Estimated by a model fitted to DFT

[surrogate r2SCAN+rVV10] Ge(110) on top of SrS(100): work of separation = 0.5 J/m²
[surrogate r2SCAN+rVV10] ScRh3(111) on top of In2Si2O7(110) (remark: this method failed a lab check: work of separation): work of separation = 2.05 J/m²
[surrogate r2SCAN+rVV10] rhombohedral MoS2(0001) on top of AgCoO2(0001): work of separation = 1.07 J/m²
[surrogate r2SCAN+rVV10] P63/mmc Tc(10-10) on Pbcn Mo2C(101): work of separation = 4.75 J/m²
[surrogate r2SCAN+rVV10] TbHg(100) on top of SrSn(010): work of separation = 1.29 J/m²
[surrogate r2SCAN+rVV10] TaIr3(111) on top of 1T'-MoTe2(001): work of separation = 1.6 J/m²
[surrogate r2SCAN+rVV10] CuAu(001) on top of La3TaO7(100) (remark: this method failed a lab check: work of separation): work of separation = 1.24 J/m²
[surrogate r2SCAN+rVV10] C2/m Al2O3(100) on Fm-3m NaBr(100): work of separation = 0.27 J/m²
[surrogate r2SCAN+rVV10] Fm-3m Au(110) on P63/mmc Pt2B(0001): work of separation = 2.92 J/m²
[surrogate r2SCAN+rVV10] K3AuO(110) on top of cubic GeTe(110): work of separation = 0.43 J/m²
[surrogate r2SCAN+rVV10] Y2BiO2(101) on top of PdGe(011): work of separation = 1.23 J/m²
[surrogate r2SCAN+rVV10] WC(11-20) on top of PdSi(011): work of separation = 3.04 J/m²